formula & space group & functional & remark & highest Γ-point phonon frequency [cm^-1] \\
\hline
LaZrTaO$_{6}$ (lanthanum zirconium tantalum oxide) & P312 & ML-PBE0 & without LO-TO splitting & 737 \\
ZrSiO$_{3}$ & P3$_{2}$21 & ML-r²SCAN+U & without LO-TO splitting & 914 \\
BaGa$_{3}$AlGeN$_{6}$ & C2 & ML-PBEsol & without LO-TO splitting & 783 \\
Na$_{3}$VSe$_{4}$ (sodium vanadium selenide) & R3c & ML-r²SCAN+rVV10 & without LO-TO splitting & 372 \\
RbCeTeSe & R3m & ML-r²SCAN+rVV10 & without LO-TO splitting & 153 \\
GdYO3 & Pnma & ML-PBEsol+U & without LO-TO splitting & 619 \\
Mg$_{3}$Ga$_{2}$Se$_{6}$ (magnesium gallium selenide) & C2 & ML-r²SCAN+rVV10 & without LO-TO splitting & 317 \\
BeSiAs$_{2}$ & I$\bar{4}$2d & ML-r2SCAN & without LO-TO splitting & 546 \\
CdLu$_{2}$O$_{4}$ (cadmium lutetium oxide) & P2/m & ML-HSE06 & without LO-TO splitting & 619 \\
BaAl4V2O12 & I4/m & ML-r2SCAN & without LO-TO splitting & 916 \\
Au$_{2}$In$_{2}$TeS$_{3}$ & C2 & ML-r2SCAN & without LO-TO splitting & 335 \\
TaGa intermetallic & C2/m & ML-r2SCAN & without LO-TO splitting & 260 \\
Zn$_{2}$Cd$_{2}$TeSe$_{3}$ & C2 & ML-HSEsol & without LO-TO splitting & 213 \\
Tl4In4SnPbS10 & P-1 & ML-r²SCAN0 & without LO-TO splitting & 290 \\
BaAg$_{2}$GeSe$_{4}$ & C222$_{1}$ & ML-r²SCAN+rVV10 & without LO-TO splitting & 285 \\
Li$_{4}$ZnNi$_{3}$(VO$_{4}$)$_{4}$ & Pm & ML-r²SCAN+U & without LO-TO splitting & 920 \\
La2MoO6 & Pca21 & ML-r2SCAN & without LO-TO splitting & 881 \\
Zn$_{2}$Al$_{2}$PN$_{5}$ & P1 & ML-r2SCAN & without LO-TO splitting & 931 \\
ScTaO$_{4}$ (scandium tantalum oxide) & P2/c & ML-HSE06 & without LO-TO splitting & 840 \\
Mg3InSb3As4 & R3m & ML-r²SCAN+rVV10 & without LO-TO splitting & 281 \\
Rb$_{2}$LiCrSbSe$_{5}$ & P$\bar{1}$ & ML-r²SCAN+rVV10 & without LO-TO splitting & 316 \\
Li$_{2}$IrSb (lithium iridium antimonide) & F$\bar{4}$3m & ML-r2SCAN & without LO-TO splitting & 386 \\
Cs$_{2}$HgTiS$_{4}$ (cesium mercury titanium sulfide) & Fddd & ML-HSEsol & without LO-TO splitting & 466 \\
CrTaO4 & I41md & ML-r²SCAN+U & without LO-TO splitting & 864 \\
SrAgCuSe$_{2}$ (strontium silver copper selenide) & C2/m & ML-r2SCAN & without LO-TO splitting & 195 \\
Ca$_{3}$BeO$_{4}$ (calcium beryllium oxide) & Imm2 & ML-r2SCAN & without LO-TO splitting & 745 \\
GdBi$_{3}$O$_{6}$ (gadolinium bismuth oxide) & R3 & ML-r²SCANh & without LO-TO splitting & 581 \\
Sr(BrO3)2 & Cc & ML-r2SCAN & without LO-TO splitting & 848 \\
W$_{7}$MoS$_{16}$ (tungsten molybdenum sulfide) & P2$_{1}$ & ML-r²SCAN+rVV10 & without LO-TO splitting & 458 \\
Sr$_{3}$SiC$_{2}$O$_{4}$ & Pnma & ML-r2SCAN & without LO-TO splitting & 1602 \\
CdAl$_{2}$Te$_{3}$Se & P1 & ML-r²SCAN+rVV10 & without LO-TO splitting & 351 \\
BaSr$_{3}$Si$_{2}$O$_{8}$ & P$\bar{1}$ & ML-r2SCAN & without LO-TO splitting & 971 \\